Q: What does ML-r2SCAN with HSE06 band edges give for MoB on Si(001), with segregated Sb (remark: this method failed a lab check)?
A: The electron barrier is 0.45 eV.